Values estimated by a neural network (not first-principles results)

the Cd (0001)/orthorhombic perovskite-structured NaTaO<sub>3</sub> (010) interface was studied in ML-r2SCAN+rVV10 (remark: this method failed a lab check), where its work of interfacial separation per unit area equals 0.5 J m-2.
the Au (111)/CrB-structured NbB (010) interface was studied in ML-r2SCAN+rVV10 (remark: this method failed a lab check), where its work of interfacial separation per unit area equals 3.6 J m-2.
Pt(001) on Mo2N(101) (anti-anatase structure) was studied in ML-r2SCAN+rVV10 (remark: this method failed a lab check), where its work of interfacial separation per unit area equals 4.1 J m-2.
Within ML-r2SCAN+rVV10, the Ga (010)/cubic perovskite-structured SrMoO<sub>3</sub> (110) interface (remark: this method failed a lab check) is found to have a work of interfacial separation per unit area of 1.5 J m-2.
Within ML-r2SCAN+rVV10, the Ir (001)/berlinite-structured GaPO<sub>4</sub> (01−12) interface (remark: this method failed a lab check) is found to have a work of interfacial separation per unit area of 1.3 J m-2.
Within ML-r2SCAN+rVV10, Pb(111) on MgAl2O4(001) (spinel structure) (remark: this method failed a lab check) is found to have a work of interfacial separation per unit area of 0.4 J m-2.
Within ML-r2SCAN+rVV10, AgMg(110) on LaGaO3(100) (orthorhombic perovskite structure) (remark: this method failed a lab check) is found to have a work of interfacial separation per unit area of 1.4 J m-2.
Fe(110) on Sr-ended SrHfO3(010) (orthorhombic perovskite structure) was studied in ML-r2SCAN+rVV10 (remark: this method failed a lab check), where its work of interfacial separation per unit area equals 1.2 J m-2.
the Pd (111)/FeB-structured TiB (210) interface was studied in ML-r2SCAN+rVV10 (remark: this method failed a lab check), where its work of interfacial separation per unit area equals 4.6 J m-2.
Within ML-r2SCAN+rVV10, the Ni (001)/Mo-terminated tungsten carbide-structured MoC (0001) interface (remark: this method failed a lab check) is found to have a work of interfacial separation per unit area of 5.2 J m-2.
the Os (0001)/FeB-structured TiB (210) interface was studied in ML-r2SCAN+rVV10 (remark: this method failed a lab check), where its work of interfacial separation per unit area equals 5.1 J m-2.
Ni(111) on MoSi2(110) (molybdenum disilicide structure) was studied in ML-r2SCAN+rVV10 (remark: this method failed a lab check), where its work of interfacial separation per unit area equals 4.5 J m-2.